Machine-learning estimates, not calculations

compound  symmetry  case  method  remark  result
4H-SiC  P63mc  Br on Si's site next to P on C's site  ML-estimated HSE06  shallow levels aren't counted  (0/-) level relative to the valence band maximum 3.14 eV
baddeleyite-type HfO2  -  Lu–Na complex (Lu_Hf–Na_i)  ML-predicted HSE06  -  pairing energy (isolated defects minus complex) for Lu_Hf^{0} + Na_i^{+} -> (Lu_Hf-Na_i)^{+} 0.13 eV